A fitted model's guesses for materials that may not exist:

Ta4ZnGeB2 (001) surface [I4/mcm, tetragonal] by ML-r2SCAN -> work function 4.59 eV
AcYIn3 [I-4m2, tetragonal] by ML-r2SCAN -> estimated band gap 0.00 eV
Ag3Pt4 [Fd-3m, cubic], Pt vacancy diffusion, path: the easiest by ML-r2SCAN on a learned potential's paths -> migration barrier 1.48 eV
Ce4Ge2ISr4 [C2/m, monoclinic] by ML-r2SCAN+rVV10 -> energy of formation -0.57 eV per atom
a-Ag-Zn-Te-Se (27 at.% Zn, 26 at.% Te and 16 at.% Se, balance Ag) by ML-r2SCAN+rVV10 (remark: a learned potential made the glass) -> density 6.57 g/cm³
Ba2Mg11Zn11Ag4Au8 [P-4m2, tetragonal] by ML-r2SCAN -> plasma frequency 4.77 eV
MgPtSi [Pnma] by ML-r2SCAN -> shear modulus 42.8 GPa
Cs2O [Fm-3m] by ML-r2SCAN and r2SCAN+rVV10 -> electronic permittivity 3.80